Q: What does an ML model of a dielectric-dependent hybrid + spin-orbit coupling give for the SrSnO3/Y0.5La0.5LuO3 heterojunction on AgTaO3(001) (remark: this method failed a lab check)?
A: The hole barrier from the first layer into the second is -1.40 eV.